Machine-learning estimates, not calculations

When interstitial Fe (Feᵢ) diffusion in corundum Al₂O₃ (q=+1) is calculated with ML-predicted r2SCAN, the migration barrier is 2.74 eV.
We ran ML-predicted r2SCAN on Be migration by the interstitial mechanism in GaP (F-43m) (zinc-blende, charge 0) and found that its migration barrier is 0.82 eV.